Surrogate-model predictions

Within estimated HSE06 hybrid DFT, a pair made of a W dopant on a Hf site and a C dopant on an O site in HfO2 [Pca21, no. 29] is found to have a binding energy (positive if they attract) (C_O(+4) + W_Hf(+2) → C_O–W_Hf(+6)) of -0.06 eV.

A pair made of substitutional In and substitutional In in C [Fd-3m, no. 227] was studied in ML-estimated HSE06 hybrid DFT (remark: shallow levels aren't counted), where its transition level below conduction band (-1/-2) equals 0.45 eV.

A pair made of a Cl dopant on a N site and a Cd dopant on a Ga site in wurtzite GaN was studied in ML-HSE06 hybrid DFT, where its binding energy (positive if they attract) (Fermi level at the valence band's top) equals 0.88 eV.

Migration of the Cu_La–Vac_La pair in hexagonal La2O3 (4- charge state) was studied in estimated r2SCAN meta-GGA, where its migration barrier equals 1.63 eV.

A pair made of interstitial Be and a Cl dopant on an O site in cubic In2O3 was studied in estimated HSE06 hybrid DFT, where its binding energy (positive if they attract) (Cl_O(+1) + Be_i(+2) + 2 e⁻ → Cl_O–Be_i(+1)) equals -0.58 eV.

Within ML-HSE06 hybrid DFT, Al on Ga's site next to Nb on Ga's site in β-Ga2O3 [C2/m] is found to have a binding energy (positive if they attract) (Al_Ga(0) + Nb_Ga(0) → Al_Ga–Nb_Ga(0)) of 0.01 eV.

Fe migration by the interstitial mechanism in ZrO2 [P42/nmc] (tetragonal, charge +3) was studied in estimated r2SCAN meta-GGA, where its migration barrier equals 2.26 eV.

A pair made of interstitial Cu and a B dopant on a Zr site in ordered Hf0.5Zr0.5O2 [Pc, no. 7] (alloy in an ordered configuration) was studied in surrogate HSE06 hybrid DFT (remark: shallow levels aren't counted), where its transition level below conduction band (+2/+1) equals 4.65 eV.

Mo on C's site next to O on C's site in 4H-SiC [P63mc] was studied in ML-predicted HSE06 hybrid DFT, where its binding energy (positive if they attract) (Mo_C(+2) + O_C(+2) → Mo_C–O_C(+4)) equals -1.33 eV.

Within ML-HSE06 hybrid DFT, Sn on Si's site next to a vacancy of N in β-Si3N4 [P63/m] (remark: shallow levels aren't counted) is found to have a transition level above valence band (0/-1) of 2.73 eV.

Within ML-predicted HSE06 hybrid DFT, a pair made of a Hf dopant on an Al site and a Fe dopant on an Al site in corundum (Al2O3) (remark: shallow levels aren't counted) is found to have a transition level above valence band (-1/-2) of 7.43 eV.

Within ML-predicted HSE06 hybrid DFT, a pair made of interstitial Mn and a Sb dopant on a Zn site in wurtzite ZnO (remark: shallow levels aren't counted) is found to have a transition level above valence band (+5/+3) of 0.62 eV.